Task: estimate the ML model of a dielectric-dependent hybrid with spin–orbit coupling result for BiGaO3/SrHfO3 on K0.5Ag0.5NbO3(001) (remark: this method failed a lab check).
Answer: conduction band offset ΔE_c (positive if lower in BiGaO3) 1.97 eV

Q: What does ML-hybrid DFT (HSE06) give for the (20-1) surface of LaLuNb2O8 (P21/c) (from the bulk band edges)?
A: The E_vac − E_VBM is 8.11 eV.